Surrogate-model predictions

Crystal, Functional, Remark, Work of separation [J/m²]
Fm-3m YSe(100) on I4/mmm Sr2TiO4(001), surrogate r2SCAN+rVV10, this method failed a lab check: work of separation, 1.45
PdS2(001) (Pbca) covered by CaZrO3(100) (Pnma), surrogate r2SCAN+rVV10, -, 0.47